Estimates for ideal, clean interfaces

Formula & Functional & Remark & Ideal work of separation [J/m²] \\
\hline
MoN(10-10) [P6_3mc] grown on CsPbBr3(010) [Pnma] & surrogate r²SCAN+rVV10 & this method failed a lab check: work of separation & 1.15 \\
Fm-3m Rh(110) on I41md NbP(103) & surrogate r²SCAN+rVV10 & - & 4.24 \\